Surrogate-model predictions

1. orthorhombic Cu2SnTe3(101) on top of body-centered cubic Nb(110): estimated r²SCAN+rVV10 work of separation (WoS) 2.47 J/m^2
2. hexagonal Ta3AlC2(0001) on top of B1 KF(100): estimated r²SCAN+rVV10 (remark: this method failed a lab check: work of separation) work of separation (WoS) 0.42 J/m^2
3. I-42d AgGaS2(101) on Fd-3m ZnGa2O4(100): estimated r²SCAN+rVV10 work of separation (WoS) 1.32 J/m^2
4. hexagonal Mg(0001) on top of cubic YH2(111): estimated r²SCAN+rVV10 work of separation (WoS) 1.13 J/m^2
5. V(110)/rutile-structured GeO2(100) interface: estimated r²SCAN+rVV10 (remark: this method failed a lab check: a work of adhesion's change between two substrates) interfacial cleavage energy 4.97 J/m^2
6. tetragonal Ta2Ni(101) on top of zircon-type CaCrO4(101): estimated r²SCAN+rVV10 (remark: this method failed a lab check: work of separation) work of separation (WoS) 3.04 J/m^2
7. hexagonal BaAg5(0001) on top of α-W(100): estimated r²SCAN+rVV10 work of separation (WoS) 2.86 J/m^2
8. hexagonal WSe2(0001) on top of chalcopyrite CuAlTe2(110): estimated r²SCAN+rVV10 work of separation (WoS) 0.22 J/m^2
9. tetragonal SnO(001) on top of hexagonal LaSeF(10-10): estimated r²SCAN+rVV10 work of separation (WoS) 0.32 J/m^2
10. hexagonal YGa2(11-20) on top of β-BaB2O4(11-20): estimated r²SCAN+rVV10 (remark: this method failed a lab check: work of separation) work of separation (WoS) 1.32 J/m^2
11. D0a Cu3Al(100) on top of cubic ScB12(111): estimated r²SCAN+rVV10 work of separation (WoS) 4.24 J/m^2
12. cubic LuMg(100) on top of orthorhombic YF3(010): estimated r²SCAN+rVV10 (remark: this method failed a lab check: work of separation) work of separation (WoS) 1.02 J/m^2
13. cubic ZrO2(110) on top of monoclinic Cu2SiS3(010): estimated r²SCAN+rVV10 work of separation (WoS) 1.86 J/m^2
14. cubic YPt3(100) on top of antifluorite Rh2P(111): estimated r²SCAN+rVV10 work of separation (WoS) 3.17 J/m^2
15. cubic ZrRu(110) on top of tetragonal TiSb2(110): estimated r²SCAN+rVV10 work of separation (WoS) 2.83 J/m^2
16. hexagonal YGa2(10-11) on top of monoclinic Pd7Se2(001): estimated r²SCAN+rVV10 work of separation (WoS) 3.01 J/m^2
17. R-3m CsICl2(10-11) on Pn-3m Cu2O(110): estimated r²SCAN+rVV10 work of separation (WoS) 1.24 J/m^2
18. tetragonal TiH2(112) on top of cubic YSe(100): estimated r²SCAN+rVV10 work of separation (WoS) 1.11 J/m^2
19. cubic LaB6(111) on top of orthorhombic MgB7(001): estimated r²SCAN+rVV10 (remark: this method failed a lab check: work of separation) work of separation (WoS) 2.44 J/m^2
20. cubic LiI(110) on top of orthorhombic ThSe2(101): estimated r²SCAN+rVV10 work of separation (WoS) 0.4 J/m^2
21. orthorhombic GeF2(100) on top of α-SeO2(100): estimated r²SCAN+rVV10 work of separation (WoS) 0.31 J/m^2
22. CsCl-type PrMg(111) on top of cubic PbTiO3(100): estimated r²SCAN+rVV10 (remark: this method failed a lab check: work of separation) work of separation (WoS) 2.52 J/m^2
23. P-31c Ti3O(10-10) on I4/mcm Ir3Si(101): estimated r²SCAN+rVV10 work of separation (WoS) 4.88 J/m^2
24. cubic LaMg2(111) on top of hexagonal TiB2(0001): estimated r²SCAN+rVV10 work of separation (WoS) 4.35 J/m^2
25. hexagonal Pt2Ge(10-10) on top of ε-Cu15Si4(100): estimated r²SCAN+rVV10 work of separation (WoS) 3.16 J/m^2
26. cubic GaAs(111)B on top of β-BaCu4S3(010): estimated r²SCAN+rVV10 work of separation (WoS) 0.86 J/m^2
27. SiC(110) [F-43m] on top of monoclinic YTaO4(010): estimated r²SCAN+rVV10 work of separation (WoS) 1.61 J/m^2
28. tetragonal Bi2O2Se(101) on top of orthorhombic Bi2O2S(110): estimated r²SCAN+rVV10 work of separation (WoS) 1.26 J/m^2
29. sulvanite-type Cu3VSe4(100) on top of cubic CuCl(100): estimated r²SCAN+rVV10 work of separation (WoS) 0.82 J/m^2
30. fcc Cu(100) on top of cubic AgBr(100): estimated r²SCAN+rVV10 (remark: this method failed a lab check: work of separation) work of separation (WoS) 1.24 J/m^2
31. Fm-3m Pt(100) on P63/mmc Nb2AlC(0001): estimated r²SCAN+rVV10 work of separation (WoS) 6.79 J/m^2
32. I4/mmm HfH2(101) on R-3 CaPtF6(01-12): estimated r²SCAN+rVV10 (remark: this method failed a lab check: work of separation) work of separation (WoS) 2.93 J/m^2